SmB3Be4O10 (space group P1) / ML-r2SCAN / ε(0): 9.4
Ce2MnSe4 (space group Pc) / ML-r2SCAN and r2SCAN+rVV10 / ε(0): 20.4
LiCa3SbO6 (space group R-3c) / ML-r2SCAN / ε(0): 15.4
BaTa2O6 (space group C2221) / ML-HSE06 / ε(0): 38.7
AgIn4GaSe8 (space group P-42m) / ML-r2SCAN and r2SCAN+rVV10 / ε(0): 11.1
ZnBe2P2 (space group P-3m1) / ML-r2SCAN / ε(0): 23.0
TlDySe2 (space group P63/mmc) / ML-r2SCAN+rVV10 / ε(0): 20.7
AgMgInO3 (space group Cm) / ML-r2SCAN and r2SCAN+rVV10 / ε(0): 8.6